Surrogate-model predictions

Compound  System  Theory  Pair binding energy (energy released on pairing) for In_C[0] + Sn_C[0] → (In_C–Sn_C)[0] [eV]
3C-CSi  Sn_C–In_C  ML-predicted hybrid DFT (HSE06)  0.3